These calculated values have been blurred a little, so none is exact.

The approximate PBE0 value of the binding energy (isolated defects minus complex) for C$_{\mathrm{O}}^{•••}$ + F$_{\mathrm{O}}^{•}$ → (C$_{\mathrm{O}}$–F$_{\mathrm{O}}$)$^{••••}$ for the (C$_{\mathrm{O}}$–F$_{\mathrm{O}}$) defect complex in alpha-alumina (R$\bar{3}$c) (remark: C_O–F_O(+4) may not be converged) is about -0.91 eV.
In the case of the (B$_{\mathrm{Ga}}$–V$_{\mathrm{Ga}}$) defect complex in gallium nitride (remark: B_Ga–v_Ga can rearrange into a lower defect), the binding energy (isolated defects minus complex) for B$_{\mathrm{Ga}}^{×}$ + V$_{\mathrm{Ga}}^{×}$ → (B$_{\mathrm{Ga}}$–V$_{\mathrm{Ga}}$)$^{×}$ from approximate r²SCAN is about 0.8 eV.
In this work, the binding energy (isolated defects minus complex) for Sc$_{\mathrm{Mg}}^{×}$ + Ti$_{\mathrm{Mg}}^{×}$ → (Sc$_{\mathrm{Mg}}$–Ti$_{\mathrm{Mg}}$)$^{×}$ for Sc on Mg's site next to Ti on Mg's site in MgO (Fm-3m) at the approximate HSE level is 1.0 eV.
Approximate HSE binding energy (isolated defects minus complex) for E$_{F}$ at the VBM for the (Si$_{\mathrm{B}}$–Si$_{\mathrm{B}}$) defect complex in boron nitride (F$\bar{4}$3m): about -1.1 eV.
Using approximate PBE0, we find that the binding energy (isolated defects minus complex) for Al$_{\mathrm{Ge}}^{×}$ + N$_{\mathrm{O}}^{••}$ → (Al$_{\mathrm{Ge}}$–N$_{\mathrm{O}}$)$^{••}$ for the (Al$_{\mathrm{Ge}}$–N$_{\mathrm{O}}$) defect complex in alpha-quartz germanium dioxide (remark: Al_Ge–N_O(+2) has rearranged away from the named sites; the host may rearrange around Al_Ge–N_O(+2); the host may rearrange around N_O(+2)) is about 1.7 eV.
The short answer is that the approximate HSE binding energy (isolated defects minus complex) for E$_{F}$ at the VBM for the (Sn$_{\mathrm{Si}}$–F$_{\mathrm{i}}$) defect complex in low quartz (silica) (remark: Sn_Si–F_i(+1) can rearrange into a lower defect; Sn_Si–F_i can rearrange into a lower defect; the host may rearrange around Sn_Si–F_i(+1); F_i(+1) can rearrange into a lower defect; F_i can rearrange into a lower defect) is about 0.5 eV.
The short answer is that the approximate PBE0 binding energy (isolated defects minus complex) for B$_{\mathrm{Al}}^{•}$ + Li$_{\mathrm{Al}}^{×}$ → (B$_{\mathrm{Al}}$–Li$_{\mathrm{Al}}$)$^{•}$ for the (B$_{\mathrm{Al}}$–Li$_{\mathrm{Al}}$) defect complex in aluminum nitride (remark: the host may rearrange around B_Al–Li_Al(+1)) is 1.06 eV.
Here the binding energy (isolated defects minus complex) for Sr$_{\mathrm{Hf}}^{•}$ + Ti$_{\mathrm{Hf}}^{×}$ → (Sr$_{\mathrm{Hf}}$–Ti$_{\mathrm{Hf}}$)$^{•}$ for the (Sr$_{\mathrm{Hf}}$–Ti$_{\mathrm{Hf}}$) defect complex in m-hafnium oxide (remark: the host may rearrange around Sr_Hf–Ti_Hf(+1); a lower state of Sr_Hf–Ti_Hf(+1) may be missing; the host may rearrange around Sr_Hf(+1)) is given by approximate r²SCAN as 0.65 eV.
According to approximate PBE0, the binding energy (isolated defects minus complex) for In$_{\mathrm{Zn}}^{•}$ + V$_{\mathrm{Zn}}^{×}$ → (In$_{\mathrm{Zn}}$–V$_{\mathrm{Zn}}$)$^{•}$ for the (In$_{\mathrm{Zn}}$–V$_{\mathrm{Zn}}$) defect complex in zinc oxide equals about 0.24 eV.
Here the binding energy (isolated defects minus complex) for Al$_{\mathrm{Zr}}^{×}$ + Ta$_{\mathrm{Hf}}^{•}$ → (Al$_{\mathrm{Zr}}$–Ta$_{\mathrm{Hf}}$)$^{•}$ for the (Al$_{\mathrm{Zr}}$–Ta$_{\mathrm{Hf}}$) defect complex in HZO (Pc, long-range-ordered alloy) is given by approximate HSE as about 0.1 eV.
